Estimates from a network trained on simulations.

hexagonal LaYAl$_{22}$Zn$_{3}$ in No. 194 was studied in ML-r²SCAN, where its predicted energy band gap equals 0.00 eV.
orthorhombic VNb$_{2}$Mo$_{3}$ in No. 65 was studied in ML-r²SCAN, where its shear modulus of elasticity equals 69 GPa.
ScTi6O10F7 in Pnma was studied in ML-r²SCAN, where its m$_{h}$ equals 3.7 m_e.
Within ML-r²SCAN, orthorhombic TaIrGa(112) in No. 62 is found to have an E$_{vac}$ − E$_{F}$ of 4.67 eV.
Within ML-r2SCAN with HSE06 band edges, a Lu dopant on a Ti site (Lu$_{Ti}$) in orthorhombic Pb$_{5}$ZrTi$_{4}$O$_{15}$ in No. 35 (at the chemical potential limit most favorable to the defect) (remark: further charges may be stable) is found to have an E$_{form}$ (E$_{F}$ at midgap) of 0.12 eV.
a-SiBLaO$_{x}$N$_{y}$ (Si:B:La = 53:28:19, O:N = 58:42) was studied in ML-r2SCAN+rVV10 (remark: a learned potential made the glass), where its elastic modulus (E) equals 96 GPa.
SiO$_{2}$/HfO$_{2}$ (amorphous, oxide dipole layer with Sr/Ac = 75/25) was studied in ML-r²SCAN (remark: a learned potential made the glass; this method failed a lab check; the HfO2 is largely crystalline), where its ΔV$_{th}$ equals -1.047 V.
Zn3P2 in Ia-3 was studied in ML-r²SCAN, where its conduction-band effective mass equals 0.227 m_e.
R-3c CaCO3(21-34) on P-3m1 La2O3(0001) was studied in ML-r2SCAN+rVV10 with HSE06 band edges, where its band offset VBM(CaCO$_{3}$) − VBM(La$_{2}$O$_{3}$) equals -0.92 eV.
Within ML-r²SCAN, a-SrSiScO$_{x}$N$_{y}$ (Sr:Si:Sc = 53:33:14, O:N = 68:32) (remark: a learned potential made the glass) is found to have a ΔE$_{f}$ of -2.52 eV per atom.
Within ML-r2SCAN with HSE06 band edges, a B dopant on a Si site (B$_{Si}$) in sanbornite (BaSi$_{2}$O$_{5}$) (at the chemical potential limit most favorable to the defect) (remark: further charges may be stable) is found to have an E$_{form}$ (E$_{F}$ at midgap) of 0.89 eV.
a-As$_{25}$Ga$_{9}$Ge$_{11}$Se$_{47}$Te$_{8}$ was studied in ML-HSE06 (remark: a learned potential made the glass), where its predicted electronic band gap ignoring tail states equals 1.98 eV.
Within ML-r2SCAN+rVV10, the (100) surface of KEuBr3 in Pnma (from the bulk band edges) is found to have an ionization energy of 3.87 eV.
Within ML-r²SCAN, the (010) surface of Sc2Al5B4 in Fmmm is found to have a surface energy of 1.34 J m-2.
Within ML-r2SCAN+rVV10, monoclinic RbKMoS$_{4}$ in No. 11 is found to have a conduction-band effective mass of 1.54 m_e.
Within ML-r2SCAN+rVV10, rhombohedral Rb$_{2}$RaS$_{2}$ in No. 166 is found to have a predicted energy band gap of 2.61 eV.
N migration by the vacancy mechanism in TaN in P63/mmc (path: the easiest) was studied in ML-r2SCAN on a learned potential's paths, where its migration energy ΔE$_{m}$ equals 3.83 eV.
cubic Ru$_{3}$Ga$_{2}$Sb$_{5}$(211) in No. 217 was studied in ML-r2SCAN+rVV10, where its ionization energy equals 4.76 eV.
Within ML-r2SCAN+rVV10, MoTe$_{2}$(0001) (P6$_{3}$/mmc) covered by Bi$_{2}$O$_{3}$(11-1) (P2$_{1}$/c) (remark: this method failed a lab check) is found to have a work per unit area to separate the interface into two free surfaces of 0.30 J m-2.
Within ML-r2SCAN+rVV10, a-Ge$_{0.69}$Zn$_{0.27}$Si$_{0.04}$O$_{1.73}$ (remark: a learned potential made the glass) is found to have a ρ of 4.28 g/cc.
Within ML-HSE06, amorphous Si10As14S76 (remark: a learned potential made the glass) is found to have a predicted electronic band gap ignoring tail states of 3.12 eV.
Within ML-r2SCAN+rVV10, C12H16F2O3Se in P-1 is found to have a conduction-band effective mass of 7.1 m_e.
Within ML-r2SCAN+rVV10, monoclinic RhAsSe in No. 4 is found to have a B$_{0}$ of 145 GPa.
the a-Ga$_{0.8}$Be$_{0.2}$O$_{1.4}$/4H-SiC heterojunction was studied in ML-r2SCAN with hybrid band edges (remark: a learned potential made the glass; this method failed a lab check), where its electron tunneling barrier equals -0.69 eV.